# Machine-learning estimates for known or invented materials

| Compound | Theory | Remark | Formation energy per atom (E_form) [eV atom⁻¹] |
|---|---|---|---|
| amorphous Si17Ge17Se66 | ML-r2SCAN+rVV10 | a learned potential made the glass | -0.29 |